Surrogate-model predictions

Compound & Functional & Work of separation [J/m²] \\
\hline
hexagonal Be(0001)/tetragonal TaNi2(001) stack & ML-predicted r²SCAN+rVV10 & 4.2 \\